Neither calculated nor measured, every value below is a machine-learned model's estimate of what the named method would find. Some random noise has been added.

The predicted segregation energy for an extra Li atom between lattice sites at the plane of contact between WC and Si(001) (remark: an idealized interface), using surrogate r2SCAN, is 0.0 eV.
Result for vanadium at an interstitial site located at the Ge(110)/CaGe boundary (remark: an idealized interface), surrogate r2SCAN level, interfacial segregation energy: about -1.3 eV.
This section concerns a substitutional As atom at the Si(110) face beneath a layer of TiN (remark: an idealized interface), whose energy of segregation (dopant at the optimal interface site minus dopant in the semiconductor) in surrogate r2SCAN is -1.1 eV.
For reference, the surrogate r2SCAN segregation energy (best interface site versus semiconductor bulk, negative values favour pile-up) for Mg on the Si sublattice at the boundary between Si(111) and a film of Lu3Si5 (remark: an idealized interface) is -1.7 eV.
The surrogate r2SCAN functional places the interfacial segregation energy (energy at the preferred interface site, taking the semiconductor interior as zero) for Bi occupying one Si site at the buried interface of Ag-covered Si(110) (remark: an idealized interface) at -1.59 eV.
According to surrogate r2SCAN, the dopant segregation energy (best interface site relative to the semiconductor interior, negative if the interface is preferred) for the VGe2/Si(110) interface with a single Ni interstitial (remark: an idealized interface) equals -1.6 eV.
The table lists the surrogate r2SCAN dopant segregation energy (positive if the dopant prefers the semiconductor interior to every interface site) for C at a site normally held by Si at the amorphous Y2O3/Si(001) interface (remark: an idealized interface; a learned potential made the glass) as -1.3 eV.
We consider the ZrSi/Ge(001) heterointerface hosting a single Pt interstitial (remark: an idealized interface), for which the surrogate r2SCAN bulk-to-interface transfer energy (dopant energy at the best interface site minus that in the semiconductor) is -2.3 eV.
